## Ag1 Al1 Mg2 Se4 (space group I-42m), Te on the Se site, optimal growth conditions for forming the defect
ML-r2SCAN with HSE06 band edges results
remark: further charges may be stable
formation energy with Fermi level in mid gap: 0.46 eV

## Hg3CdS4 (space group Pmn21), F on S's site, in the growth that favours it most
ML-r2SCAN+rVV10 with HSE06 band edges results
remark: further charges may be stable
formation energy with Fermi level in mid gap: 0.39 eV

## Ag1 Te2 Y1 (space group P-42_1m), Zr on the Y site, optimal growth conditions for forming the defect
ML-r2SCAN+rVV10 with HSE06 band edges results
remark: further charges may be stable
formation energy with Fermi level in mid gap: 0.94 eV

## Ba1 Hf1 O6 W1 (space group Cmmm), Ba-on-W antisite, optimal growth conditions for forming the defect
ML-r2SCAN with HSE06 band edges results
remark: further charges may be stable
formation energy with Fermi level in mid gap: 5.03 eV